Estimates, from a fitted model

# ML-estimated bandgap [eV]; ML-estimated total thermal conductivity [W/(cm K)]; ML-estimated Debye characteristic temperature [K]
Zn2.43Cd0.57P2: 1.15 0.0236 299
InNaTe4Zn2: 1.70 0.0133 165
Ag2In2Si0.94Ge0.06O6: 2.81 0.0250 319
P1.28Sb0.72O5 (#161): 4.78 0.072 464
Ga1.52Sb0.48Te0.3: 0.60 0.141 221
Al0.95In0.05N: 5.43 0.304 879
WS1.78Se0.22: 1.98 0.51 263
Zn0.84Co0.16O: 3.25 0.107 412
ZnC0.97Cl0.03N2: 4.25 0.0415 358
Zn0.56Cu0.44Cr2O4: 2.29 0.069 548
NaAuSe0.4S1.6 (P21/c): 1.61 0.0093 170
Bi0.46Sb1.54Se2.96S0.04: 0.97 0.0062 173
Sr2NbS3N: 1.74 0.0149 292
BVO4: 2.96 0.108 460
Na2MnSb2S6: 1.67 0.0097 213
Rb5Zn8Sn3As3P6: 0.93 0.0159 258
Fe(NBCl)2: 3.28 0.061 371
Ba0.9Sr0.1O: 4.16 0.0129 288
Ba2Cu(BrO)2: 2.02 0.0249 219
Sr6Ca2Ga2P4O21: 6.03 0.0151 465
RbYGeS4: 3.19 0.0132 226
AlBa2NdSe5: 2.51 0.0068 217
Rb0.8Cs0.2Ta3Te2O12: 3.90 0.0170 310
TmCr0.4Al0.6O3: 3.78 0.0306 547
Fe2Li2In2S3Br8: 2.10 0.0108 173
TmV2Cr0.03Bi0.97O8: 2.50 0.0225 357
LaSeO4: 5.20 0.0285 367
CuEr2Fe4O10: 1.80 0.0393 467
Lu2Ni0.3Mg0.7MnO6: 2.00 0.0252 458
Y2Se0.7S2.3: 2.74 0.0305 296
Zn0.96Y0.04O: 3.26 0.157 421
KLa0.96Ce0.04Te2 (#166): 2.38 0.0154 172